| compound | space group | theory | predicted band gap [eV] |
|---|---|---|---|
| AuCa8Sb5 | I-4 | ML-G0W0 with spin-orbit coupling | 1.22 |